All results below come from a machine-learned surrogate that estimates what the named method would give; none is a calculation or measurement. Some random noise has been added.

Question: For Rh(001) bonded to La2SiO5(-101) (X1 oxyorthosilicate structure) with 7.6 atoms of Ti per square nanometre in between (remark: not checked against measurements), what is the interfacial work of separation (both surfaces relaxed, impurity retained by the one that binds it more strongly) in ML-estimated r2SCAN? Answer: 1.3 J/m².
The pair binding energy for SiGe, ordered as zinc blende (the real alloy is random) with one Cu atom in place of a host Si atom sitting right next to a single Sc interstitial (remark: all defects neutral), according to ML-estimated HSE06, is 2.9 eV.
When the defect formed when the V_O defect captures F at an interstitial site in GeO2 (P3121) is treated with ML-estimated HSE06, the neutral-state binding energy is about 6.0 eV.
The pairing energy (isolated neutral defects minus neutral pair, positive if bound) for the centre in BN (F-43m) resulting from the capture of the B_i defect by a vacancy on the N sublattice, according to ML-estimated HSE06, is 6.17 eV.
If you need the relaxed interfacial work of separation for the interface between In(101) and anti-anatase-type Mo2N(100) containing 0.43 ML of C (remark: this method has passed no lab check, and failed one on pairs that react), ML-estimated r2SCAN+rVV10 gives about 0.69 J/m2.
ML-estimated HSE06 pairwise binding energy for the V_O defect in the first coordination shell of Mn substituting for In in In2O3 (remark: all defects neutral): 0.18 eV.
In the case of zinc-blende GaSb with an interstitial vanadium atom sitting right next to the Cu_Ga substitutional defect, the pair binding energy (energy of the isolated neutral defects minus that of the neutral pair) from ML-estimated HSE06 is about 1.9 eV.
Density functional theory with ML-estimated r2SCAN puts the segregation energy per atom (most stable interface position minus a position inside the semiconductor) for an interstitial Sc atom at the junction of NbIr and Si(110) (remark: an idealized interface) at about -2.9 eV.
Our ML-estimated HSE06 estimate of the complex binding energy (sum of the two neutral formation energies minus that of the neutral pair) for interstitial Mo and Ba on the Ge sublattice side by side in germanium is about 2.47 eV.
For an extra W atom between lattice sites paired with the Cl_O substitutional defect at nearest-neighbour distance in TiO2 (I41/amd), the binding energy (energy released when two neutral defects form a neutral pair) at the ML-estimated HSE06 level of theory is -0.5 eV.
The ML-estimated r2SCAN+rVV10 result for the impurity-modified work of separation of the RuAl(110)/β-gallia-type Al2O3(100) boundary decorated with C at a dose of 8.2e14 cm^-2 (remark: this method failed a lab check: a work of adhesion's change between two substrates) is 0.2 J/m2.
For an interstitial Mn atom at the junction of Cr3Si and Si(110) (remark: an idealized interface), the interface segregation energy (referenced to the dopant inside the semiconductor, negative if the best interface site attracts it) expected from ML-estimated r2SCAN is about -2.4 eV.
Method: ML-estimated r2SCAN; property: relaxed work of adhesion; structure: a layer of Ir(111) on a substrate of Ru-ended RuSi(111) (caesium chloride structure) with O at a coverage of 0.43 ML sandwiched between them (remark: not checked against measurements); value: 1.7 J/m².
For reference, the ML-estimated HSE06 overall cluster binding energy (all species neutral, positive when more stable than the fully separated parts) for a vacancy whose nearest neighbours include one P and one Al in Si is 3.43 eV.
The pair dissociation energy (energy needed to split the neutral pair into isolated neutral defects) obtained with ML-estimated HSE06 for a complex of substitutional Te on the O site and Mo at a site normally held by Hf at nearest-neighbour separation in monoclinic HfO2 is 1.5 eV.
